Approximate values from a learned model.

Q: What does ML-r2SCAN meta-GGA give for Ca₃ZrTi₃AgF₂₃ (P1̄)?
A: The mean electron effective mass is 25.8 m_e.

Q: What does ML-r2SCAN+U+rVV10 give for Cs₃K₅Mn₅Br₂₀ (cesium potassium manganese bromide) (P1)?
A: The mean electron effective mass is 8.4 m_e.

Task: estimate the ML-r2SCAN meta-GGA result for LuHP₂O₆ (P1̄).
Answer: mean electron effective mass 0.85 m_e

Q: What does ML-HSE06 with spin-orbit coupling where it matters, over all directions give for BaB₂C₂ (I4/mcm)?
A: The mean electron effective mass is 0.38 m_e.

Q: What does ML-r2SCAN meta-GGA give for Cs2BaSiO4 (P212121)?
A: The mean electron effective mass is 0.46 m_e.

Q: What does ML-r2SCAN+rVV10 give for K₂NiSe₂ (potassium nickel selenide) (R3̄m)?
A: The mean electron effective mass is 1.64 m_e.

Task: estimate the ML-r2SCAN+rVV10 result for ordered Ba₀.₅Sr₀.₅Cl₂ (P4₂/mnm).
Answer: mean electron effective mass 0.64 m_e

Q: What does ML-r2SCAN+U give for Ba₂UHfO₆ (barium uranium hafnium oxide) (C2/m)?
A: The mean electron effective mass is 2.06 m_e.